## Ba4O3Cl2 in C2/m
ML-r2SCAN meta-GGA results
elastic stiffness C66: 16.8 GPa

## monoclinic CuPtSe4 in P2/m
ML-OFR2 results
Fermi-level spin polarization magnitude: 5.1 %

## Ar(111)/Te(10-10) interface
ML-r2SCAN+rVV10 results
shortest interfacial contact distance: 3.70 angstrom

## orthorhombic GeOSrTe2 in P212121
ML-r2SCAN meta-GGA results
highest e_31,f under substrate clamping: 0.166 C/m²

## TbRuPO in P4/nmm
ML-r2SCAN meta-GGA results
interband part of Im ε(ω) at a photon energy of 0.75 eV: 2.96

## orthorhombic BaBe2O20V7 in Ima2
ML-r2SCAN meta-GGA results
largest longitudinal piezoelectric charge coefficient: 4.3 pC/N

## monoclinic AgAlNaS4Y in P2/m
ML-r2SCAN+rVV10 results
predicted derivative of the smallest direct gap with respect to ln V: 2.20 eV

## orthorhombic AgO4PaSr in Imma
ML-r2SCAN+rVV10 results
valence-band density-of-states effective mass: 4.4 m_e

## tetragonal Bi3Br3O4Sr in I4mm
ML-r2SCAN+rVV10 results
predicted direct gap E_g,dir with spin-orbit coupling included: 1.32 eV

## triclinic CuO24Pb7Zr8 in P1, (001) facet, from the bulk band edges
ML-HSE06 hybrid DFT results
EA: 2.91 eV

## Rb2Ba3Ni2Sb2S10 in C2/m
ML-r2SCAN+rVV10 and r2SCAN results
average energy of the polar longitudinal-optic modes: 20.7 meV

## tetragonal Al2CIrTi in P4/mmm
ML-r2SCAN meta-GGA results
remark: probably metallic, and in good metals electrons carry most of the heat
minimal lattice thermal conductivity (k_min): 1.40 W/m-K

## orthorhombic CoCu5 in Cmmm
ML-r2SCAN meta-GGA results
interband part of Im ε(ω) at a photon energy of 3 eV: 8.8

## monoclinic C2NSb3Ti6 in C2/m
ML-r2SCAN meta-GGA results
optical reflectivity R at 650 nm: 54.7 %

## Dy2HoCo8NiB5 in P-4
ML-r2SCAN meta-GGA results
vibrational free energy F_vib at T = 600 K: -75 meV per atom

## orthorhombic HfNi4O9SiSr in Pnma, temp. 300 K
ML-r2SCAN+U results
four-phonon scattering as a percentage of all scattering of heat-carrying phonons: 8.8

## monoclinic Ag2MnSe3SnTi in Cm
ML-r2SCAN meta-GGA results
bulk/shear modulus ratio: 4.13

## orthorhombic Ca6MgS6Se3Zn2 in Pnma
ML-r2SCAN+rVV10 and r2SCAN results
polaronic binding energy of a conduction electron: 60 meV

## Ir(001) coating on MoC(10−10)
ML-r2SCAN+rVV10 results
equilibrium interfacial distance d_0: 1.60 angstrom

## hexagonal AgPTi2 in P63/mmc, neutral vacancy on the Ti sublattice, μ_Ti at the Ti-rich limit
ML-r2SCAN meta-GGA results
Δμ_tot: 0.01 μB

## hexagonal As2CoMo in P63/mmc
ML-r2SCAN meta-GGA results
v_m: 3.83 km s⁻¹

## monoclinic FeI3Na in C2/c
ML-r2SCAN+U+rVV10 shifted to the HSE06 gap results
predicted optical absorption onset relative to E_g: 0.166 eV

## triclinic B4CoCrHf2Tc in P1
ML-r2SCAN meta-GGA results
interband part of Im ε(ω) at a photon energy of 1 eV: 32.7

## orthorhombic AuBaLaS3 in Cmcm, temp. 300 K
ML-r2SCAN+rVV10 results
κ-weighted median phonon speed: 1.70 km s⁻¹

## FeNi6Ga in P4/mmm
ML-r2SCAN meta-GGA results
longitudinal acoustic velocity: 6.13 km s⁻¹

## tetragonal SnTl4Zn3 in I4/mmm
ML-r2SCAN meta-GGA results
elastic stiffness C13: 39 GPa

## cubic O7Si2Yb2 in Fd-3m, temp. 300 K
ML-r2SCAN meta-GGA results
isochoric heat capacity Cv: 2.90 MJ/(m³ K)

## rhombohedral MgN4Ti2V in R-3m
ML-r2SCAN meta-GGA results
interband part of Im ε(ω) at a photon energy of 2 eV: 7.5

## orthorhombic Cu2In4La in Pnma
ML-r2SCAN meta-GGA results
atomization energy per atom: 3.40 eV/atom

## tetragonal Ni5RuZn4 in P4/mmm
ML-r2SCAN meta-GGA results
plasmonic quality factor −ε_1/ε_2 at 633 nm: 0.51

## orthorhombic CoS8Ta4 in Ibam
ML-r2SCAN meta-GGA results
Curie-Weiss temperature θ_CW: -39 K